According to ML-HSEsol, RaMg8Hg3Se12 (P1) has a predicted band gap Eg of 2.3 eV.
At the ML-r2SCAN level, the (11-1) surface plane of Cs3InSb2 (Cc) (from the bulk band edges) shows an ionization potential (IP) of 2.5 eV.